Estimates for ideal, clean interfaces

At the ML-estimated r2SCAN+rVV10 level, Fm-3m Pb(111) on Fm-3m Ir(100) shows a work of separation of 3.4 J/m².

According to ML-estimated r2SCAN+rVV10, a cubic ZnS (100)/orthorhombic SrSnO3 (010) stack has a work of separation of 1.09 J/m².

According to ML-estimated r2SCAN+rVV10, P63/mmc Tm(0001) on P212121 BeO2H2(101) (remark: this method failed a lab check: work of separation) has a work of separation of 1.21 J/m².

According to ML-estimated r2SCAN+rVV10, a monoclinic TaS3 (10-2)/cubic AlAs (110) stack (remark: this method failed a lab check: work of separation) has a work of separation of 0.3 J/m².

At the ML-estimated r2SCAN+rVV10 level, a cubic HfW2 (111)/rhombohedral Sr3V2O8 (0001) stack (remark: this method failed a lab check: work of separation) shows a work of separation of 1.98 J/m².

According to ML-estimated r2SCAN+rVV10, a cubic CoSi2 (110)/cubic TmTl (111) stack has a work of separation of 2.6 J/m².

At the ML-estimated r2SCAN+rVV10 level, a cubic CdSe (110)/tetragonal Rb2CaH4 (001) stack shows a work of separation of 0.36 J/m².

According to ML-estimated r2SCAN+rVV10, a cubic TmTl (110)/hexagonal AlTi4N3 (0001) stack has a work of separation of 3.11 J/m².

At the ML-estimated r2SCAN+rVV10 level, a tetragonal Bi2O2Se (101)/monoclinic GdNbO4 (22-1) stack shows a work of separation of 0.49 J/m².

According to ML-estimated r2SCAN+rVV10, a hexagonal WC (10-10)/rhombohedral RbHoSe2 (10-14) stack (remark: this method failed a lab check: work of separation) has a work of separation of 0.79 J/m².

According to ML-estimated r2SCAN+rVV10, R-3m MoB2(10-14) on I4/mcm Ni2B(101) has a work of separation of 3.99 J/m².

At the ML-estimated r2SCAN+rVV10 level, an orthorhombic ScGe (010)/orthorhombic FeAl6 (001) stack shows a work of separation of 1.86 J/m².

According to ML-estimated r2SCAN+rVV10, a cubic Co2MnSi (110)/rhombohedral LaAlO3 (11-20) stack (remark: this method failed a lab check: work of separation) has a work of separation of 1.36 J/m².

At the ML-estimated r2SCAN+rVV10 level, a hexagonal Ti2GaN (0001)/tetragonal CaWO4 (101) stack (remark: this method failed a lab check: work of separation) shows a work of separation of 1.55 J/m².

At the ML-estimated r2SCAN+rVV10 level, a cubic TiIr3 (111)/hexagonal CdBr2 (0001) [4H polytype] stack (remark: this method failed a lab check: work of separation) shows a work of separation of 0.47 J/m².

At the ML-estimated r2SCAN+rVV10 level, P63mc MoN(11-20) on R-3m B13C2(0001) shows a work of separation of 4.37 J/m².

At the ML-estimated r2SCAN+rVV10 level, a cubic YAg (111)/orthorhombic Ru4Si3 (010) stack shows a work of separation of 2.79 J/m².

At the ML-estimated r2SCAN+rVV10 level, a cubic YPt3 (100)/cubic KH (100) stack (remark: this method failed a lab check: work of separation) shows a work of separation of 1.73 J/m².

At the ML-estimated r2SCAN+rVV10 level, Pmc21 AlGaN2(100) [wurtzite (11-20)] on Pnma Sr2Sn(100) shows a work of separation of 1.25 J/m².

According to ML-estimated r2SCAN+rVV10, a tetragonal TaRu (101)/orthorhombic Te2SO7 (010) stack (remark: this method failed a lab check: work of separation) has a work of separation of 0.92 J/m².

At the ML-estimated r2SCAN+rVV10 level, a cubic BaMoO3 (100)/orthorhombic Zn2SnO4 (100) [spinel (110)] stack (remark: this method failed a lab check: work of separation) shows a work of separation of 1.81 J/m².

At the ML-estimated r2SCAN+rVV10 level, a TaN (10-10) [P-62m]/tetragonal HfH2 (112) stack shows a work of separation of 3.21 J/m².

At the ML-estimated r2SCAN+rVV10 level, Pb (111) on a BaF2 (110) substrate (remark: this method failed a lab check: a work of adhesion's change between two substrates) shows a work of separation of 0.28 J/m².

According to ML-estimated r2SCAN+rVV10, I4/mcm V5Si3(100) on I4/mcm Mo5Si3(100) has a work of separation of 5.93 J/m².